{"compound": "SrYScPo4", "space_group": "P2/m", "method": "ML-r²SCAN, quasi-harmonic to first order", "mean linear thermal expansion at 300 K by r2SCAN [10⁻⁶/K]": 14.0}
{"compound": "trigonal SnRe₂O₆", "space_group": "#162", "method": "ML-r2SCAN", "mean linear thermal expansion at 300 K [ppm/K]": 4.2}
{"compound": "FeAl6", "space_group": "Cmcm", "method": "ML-r2SCAN", "mean linear thermal expansion at 300 K [ppm/K]": 13.1}
{"compound": "tetragonal Hf₈Ti₃Ta₅Ga₁₂", "space_group": "#123", "method": "ML-r²SCAN, quasi-harmonic to first order", "mean linear thermal expansion at 300 K by r2SCAN [10⁻⁶/K]": 8.2}
{"compound": "tetragonal TaRe₂C", "space_group": "#139", "method": "ML-r²SCAN, quasi-harmonic to first order", "mean linear thermal expansion at 300 K by r2SCAN [10⁻⁶/K]": 4.9}
{"compound": "La12In2Au4C3", "space_group": "P3", "method": "ML-r²SCAN, quasi-harmonic to first order", "mean linear thermal expansion at 300 K by r2SCAN [10⁻⁶/K]": 10.8}
{"compound": "Ti2Mo2C3", "space_group": "C2/m", "method": "ML-r2SCAN", "mean linear thermal expansion at 300 K [ppm/K]": 5.4}
{"compound": "monoclinic CsCaInS₃", "space_group": "#4", "method": "ML-r²SCAN+rVV10", "mean linear thermal expansion at 300 K [ppm/K]": 17.5}